Learned estimates of DFT results for known or invented materials (not simulated directly):

Task: estimate the ML-r²SCAN result for cubic Au₆SiBi₂ [Fm3̄m].
Answer: dielectric loss factor ε″ at 633 nm wavelength 25.5